Values estimated by a neural network (not simulated directly):

## MgIn5S8 (Amm2, #38)
ML-r²SCAN results
K_0: 58 GPa

## PtP2S6 (C2/m), at 300 K
ML-r²SCAN results
κ_L (isotopically pure): 13.3 W m⁻¹ K⁻¹

## Zn0.0625Cd0.9375Se/Hg0.125Mg0.875Se0.375Te0.625 on GaSb(110)
ML-HSE06 with spin–orbit coupling results
remark: this method failed a lab check
valence band discontinuity ΔE_v (positive if higher in Zn0.0625Cd0.9375Se): -0.24 eV

## Al4Cu4Si3Ge4P16O (P21/c), Fe on Cu's site
ML-r2SCAN+rVV10 with HSE06 band edges results
remark: further charges may be stable
(+1/0) thermodynamic transition level above the valence band edge: 0.60 eV

## CrSbSe2 (R-3m)
ML-r2SCAN+rVV10 results
unscreened plasma frequency: 4.54 eV

## Rb2NaRuBr6 (I4/m, #87)
ML-r²SCAN results
ε_∞: 3.76

## (100) ScTa surface (Pm-3m, #221)
ML-r²SCAN results
workfunction: 3.17 eV

## Im-3m K(100) on R-3m Bi2Te2Se(0001)
ML-r2SCAN+rVV10 with HSE06 band edges results
remark: this method failed a lab check
electron barrier height: -0.98 eV

## tetragonal BaWO4(101) on monoclinic BiVO4(010)
ML-r2SCAN+rVV10 results
remark: this method failed a lab check
interfacial work of separation: 0.64 J m⁻²

## TiMo4Pt3 (R-3m, #166)
ML-r²SCAN results
elastic shear modulus: 101 GPa

## PtAl2/Si(111) Schottky contact, with Zn segregation
ML-r2SCAN with HSE06 band edges results
remark: this method failed a lab check
electron barrier height: 0.71 eV

## Li2MnMo2O8 (P-1, #2)
ML-r2SCAN+U and HSE06 results
static dielectric constant: 9.9